| Formula | Symmetry | System | Theory | Remark | Result |
|---|---|---|---|---|---|
| CsTlO2 | I41/amd | - | ML-r²SCAN | - | formation energy -1.05 eV per atom |
| CaO2(001) (I4/mmm) on Cu2O(110) (Pn-3m) | - | - | ML-r2SCAN+rVV10 with HSE06 band edges | - | valence offset (film less substrate) -1.69 eV |
| Y2CuGa3 | No. 69 | (211) surface | ML-r²SCAN | - | surface energy 1.28 J/m² |
| Ru | No. 194 | isolated Ge impurity | ML-r²SCAN | - | heat of solution from its element 0.22 eV |
| Ba2PdAu3Sn4 | R3m | - | ML-r²SCAN | - | plasma frequency 4.53 eV |
| a-Nb17.1Sn13.4O69.5 | - | - | ML-r2SCAN+rVV10 | a learned potential made the glass | Young's modulus 91 GPa |
| PtAl(100) (P213)/AlInP2(100) (P-4m2) [zincblende (110)] interface | - | - | ML-r2SCAN+rVV10 with HSE06 band edges | this method failed a lab check | electron barrier 1.16 eV |
| Si29C31 | No. 20 | aluminum dopant on a carbon site (AlC), in the growth environment that most promotes this defect | ML-r2SCAN with HSE06 band edges | further charges may be stable | formation energy with Fermi level in mid gap 6.29 eV |
| KNb0.75Sb0.25O3/SrZr0.75Hf0.25O3 heterojunction, (001) orientation, at the in-plane lattice constant of PrScO3 | - | - | an ML model of a dielectric-dependent hybrid+SOC | this method failed a lab check | hole barrier from the first layer into the second 0.33 eV |
| Ge3Sb37Se44S16 glass | - | - | ML-r2SCAN+D3 | a learned potential made the glass | predicted gap without tail states 1.58 eV |
| K2Ge2Se3 | No. 198 | (100) surface | ML-r²SCAN | - | ionization energy 4.25 eV |
| Ru(0001) on Al-ended Nb2AlC(0001) (211 MAX structure) | - | - | ML-r2SCAN+rVV10 | this method failed a lab check | work of separation 4.85 J/m² |
| a-SiO2/a-HfO2 (oxide layer: 75% La + 25% Ti) | - | - | ML-r²SCAN | a learned potential made the glass; this method failed a lab check; the HfO2 is largely crystalline | threshold shift -0.496 V |
| In0.25Ga0.75As0.3125Sb0.6875/In0.375Al0.625As0.8125Sb0.1875 heterojunction, (001) orientation, at the in-plane lattice constant of GaSb | - | - | ML-HSE06+SOC | this method failed a lab check | hole barrier from the first layer into the second 0.46 eV |
| ZnMnTiS4 | No. 74 | - | ML-HSE | - | predicted band gap 0.00 eV |
| Ta4Co5As5 | No. 82 | arsenic self-interstitial (As_i) | ML-HSE | further charges may be stable | transition level above valence band (+1/0) 1.33 eV |
| BaLaMgRuO6 | No. 216 | - | ML-r²SCAN | - | shear modulus 85 GPa |
| Cu2GeMoO6 | No. 2 | (1-12) surface, from the bulk band edges | ML-r²SCAN | - | ionization energy 5.84 eV |
| Ti(SeO4)2 | No. 12 | - | ML-r2SCAN+rVV10 | - | predicted band gap 2.85 eV |
| BaLa4Sc2In8Ge | P-1 | - | ML-r²SCAN | without LO-TO splitting | highest zone-center phonon 202 cm⁻¹ |
| YMnInSe3 | P21/m | - | ML-r2SCAN+rVV10 | - | electron effective mass 1.37 electron masses |
| Ba2Ra4B18Pb3O36 | No. 4 | - | ML-r²SCAN | without LO-TO splitting | highest zone-center phonon 1526 cm⁻¹ |
| CaNi3O4 | P3m1 | - | ML-r²SCAN | - | electron effective mass 1.65 electron masses |
| a-SiO2/a-HfO2 (oxide layer: 75% Pm + 25% Cs) | - | - | ML-r²SCAN | a learned potential made the glass; this method failed a lab check; the HfO2 is largely crystalline | threshold shift -0.868 V |